Approximate values from a learned model for known or invented materials (not simulated directly):

| compound | symmetry | system | method | remark | result |
|---|---|---|---|---|---|
| Al3 Hf1 Mo4 | I4/mcm | neutral Hf vacancy (V(Hf)), Hf-rich | ML-r²SCAN | - | formation energy 3.15 eV |
| Al₀.₆₈₇₅Ga₀.₃₁₂₅As₀.₅₆₂₅P₀.₄₃₇₅/In₀.₅Al₀.₅As₀.₆₈₇₅P₀.₃₁₂₅ heterojunction, (001) orientation, at the in-plane lattice constant of Al₀.₃₇₅Ga₀.₆₂₅P | - | - | ML-HSE06 with spin–orbit coupling | this method failed a lab check | hole barrier from the first layer into the second -0.39 eV |